These calculated values have been blurred a little, so none is exact

Within approximate HSE06, a single La atom replacing Zr paired with Sr at a site normally held by Zr at nearest-neighbour distance in monoclinic ZrO2 (remark: the host may rearrange around La_Zr–Sr_Zr(-1)) is found to have a -1/-3 transition level relative to the CBM (downward) of 3.66 eV. N on O's site next to Zn on In's site in bixbyite In2O3 in Ia-3 was studied in approximate HSE06, where its E_C − ε(+1/-1) equals 0.85 eV. Within approximate HSE06, a vacancy left by a missing C atom with a vacant C site as its nearest neighbour in diamond is found to have a distance of the -1/-2 level below the conduction band of 2.4 eV. Within approximate HSE06, Ga replacing a Si atom beside Ga in place of one Si atom in silicon is found to have a transition level below conduction band (0/-1) of 0.03 eV. Be on Ga's site next to In on Ga's site in beta-Ga2O3 was studied in approximate HSE06, where its depth of the 0/-1 level below the CBM equals 3.2 eV. An extra, interstitial H atom beside Mg replacing an Al atom in wurtzite AlN in P63mc was studied in approximate HSE06, where its distance of the +1/0 level below the conduction band equals 5.45 eV. The nearest-neighbour pair of one O atom in an interstitial position and the Cl_O substitutional defect in sapphire (Al2O3) was studied in approximate HSE06 (remark: at or just beyond a band edge in HSE06), where its transition level below conduction band (-1/-3) equals 0.44 eV. The 1NN complex of Sn on the Si sublattice with the B-on-Si substitution in quartz (SiO2) in P3221 was studied in approximate HSE06 (remark: the host may rearrange around B_Si–Sn_Si(+1)), where its transition level below conduction band (+1/0) equals 7.65 eV. Within approximate HSE06, a complex of Al in place of one Ga atom and As substituting for N in wurtzite GaN is found to have a depth of the +1/0 level below the CBM of 2.94 eV. Within approximate HSE06, a complex of P on the Ge site and substitutional Sb on the Si sublattice in zinc-blende SiGe (an ordered alloy) (remark: P_Ge–Sb_Si(+2) can rearrange into a lower defect) is found to have a transition level below conduction band (+2/+1) of 0.73 eV. Within approximate HSE06, C on the O sublattice directly beside the W_Hf substitutional defect in monoclinic HfO2 in P21/c (remark: C_O–W_Hf(+5) has rearranged away from the named sites; the host may rearrange around C_O–W_Hf(+4); C_O–W_Hf can rearrange into a lower defect) is found to have a charge transition level (+5/+4) below the conduction band minimum of 3.65 eV. Within approximate HSE06, Y on the Hf site beside an Y_Hf substitution in Hf0.5Zr0.5O2 in hafnia's polar orthorhombic form, with Hf and Zr in alternate (001) planes (remark: the host may rearrange around Y_Hf–Y_Hf(+1)) is found to have a transition level below conduction band (+1/0) of 5.06 eV. The V_N-V_Si pair in sinoite (Si2N2O) was studied in approximate HSE06 (remark: v_N–v_Si(-2) can rearrange into a lower defect; v_N–v_Si(-3) can rearrange into a lower defect; v_N–v_Si(-3) may not be converged; v_N–v_Si can rearrange into a lower defect), where its distance of the -2/-3 level below the conduction band equals 3.39 eV. Within approximate HSE06, the Ge vacancy beside substitutional As on the Ge sublattice in rutile GeO2 in P42/mnm (remark: the host may rearrange around As_Ge–v_Ge(0); As_Ge–v_Ge can rearrange into a lower defect) is found to have a distance of the 0/-2 level below the conduction band of 2.39 eV. Within approximate HSE06, a complex of Al substituting for Sc and a N_O substitution in cubic Sc2O3 (remark: the host may rearrange around Al_Sc–N_O(+3)) is found to have a ε(+4/+3) measured down from the conduction band edge of 4.44 eV.